Bi3GaS6 (310) (space group Cmc21, orthorhombic), from the bulk band edges
functional: ML-DFT-HSE06
VBM depth below vacuum: 6.26 eV

LiCaPO4 (11-21) (space group P61, hexagonal), from the bulk band edges
functional: ML-DFT-r2SCAN
VBM depth below vacuum: 7.08 eV